- Ag2GeO3 (#19), temp. 300 K: ML-r2SCAN isotopically pure lattice thermal conductivity 1.4 W m⁻¹ K⁻¹
- SiP (#167), temp. 300 K: ML-r2SCAN isotopically pure lattice thermal conductivity 74 W m⁻¹ K⁻¹
- Be2SnSiAs4 (I-4): ML-r2SCAN average LTC at room temperature excluding isotope scattering, from r2SCAN Boltzmann transport calculations 38 W m⁻¹ K⁻¹
- Zn2HfO4 (#12): ML-r2SCAN average LTC at room temperature excluding isotope scattering, from r2SCAN Boltzmann transport calculations 13 W m⁻¹ K⁻¹
- Sr2InSbSe5 (Cmc21), at 300 K: ML-r2SCAN+rVV10 isotopically pure lattice thermal conductivity 1.0 W m⁻¹ K⁻¹
- AgAl3P2S2 (#115), temperature: 300: ML-r2SCAN average LTC at room temperature excluding isotope scattering, from r2SCAN Boltzmann transport calculations 4 W m⁻¹ K⁻¹
- CaTa2O6 (#38): ML-r2SCAN average LTC at room temperature excluding isotope scattering, from r2SCAN Boltzmann transport calculations 6 W m⁻¹ K⁻¹
- Li4Lu2TiSe3O4 (#44): ML-r2SCAN average LTC at room temperature excluding isotope scattering, from r2SCAN Boltzmann transport calculations 5 W m⁻¹ K⁻¹